Estimates, from a fitted model

# ML-estimated elastic constant C12 [GPa]; ML-estimated total thermal conductivity [W m⁻¹ K⁻¹]; ML-estimated volume per atom [Å³]
YbTi3, 51, 5.6, 20
MnCu (Pm-3m, cubic), 90, 47.8, 13.4
Na3Ga2Bi3Se9, 20.0, 0.51, 27
Ta0.3La1.7C2.931, 75, 6.6, 16.6
In2Pd, 69, 95, 21
MnCoO2, 117, 6.5, 10.6
CaSm2SnO6, 107, 2.86, 13.7
Cd2Si, 41.6, 7.4, 22